Estimated by a model fitted to DFT

Compound & Method & Remark & W$_{sep}$ [J m-2] \\
\hline
Sr$_2$Ta$_2$O$_7$(010) on InGaP$_2$(100) [zincblende (110)] & estimated r²SCAN+rVV10 & - & 0.87 \\
Tl(0001)/WO$_2$(100) (tugarinovite structure) interface & estimated r²SCAN+rVV10 & this method has passed no lab check, and failed one on pairs that react & 0.8 \\
Rh(001) on Ti2N(110) (anti-rutile structure) & estimated r²SCAN+rVV10 & this method has passed no lab check, and failed one on pairs that react & 4.89 \\
HfW$_2$(110) on Fe(110) & estimated r²SCAN+rVV10 & - & 4.48 \\
P4/mbm YB4(100) on I4/mmm Dy2O2Te(102) & estimated r²SCAN+rVV10 & this method failed a lab check: work of separation & 1.95 \\
Ni$_5$Ge$_3$(110) on Tl(10$\bar{1}$1) & estimated r²SCAN+rVV10 & - & 1.69 \\
Ni$_2$In$_3$(10$\bar{1}$0) on Fe$_3$Al(110) & estimated r²SCAN+rVV10 & - & 3.01 \\
Pnma TiB(001) on Ima2 Ba2In2O5(100) & estimated r²SCAN+rVV10 & this method failed a lab check: work of separation & 5.28 \\
NiSi(111) on NiB(010) & estimated r²SCAN+rVV10 & - & 3.31 \\
PtAl(111) on TaAs(001) & estimated r²SCAN+rVV10 & - & 4.43 \\
ZrPtGe(101) on Ti$_3$B$_4$(001) & estimated r²SCAN+rVV10 & - & 3.13 \\
P6/mmm SrAg5(10-10) on Pm-3m TiIr3(111) & estimated r²SCAN+rVV10 & - & 2.67 \\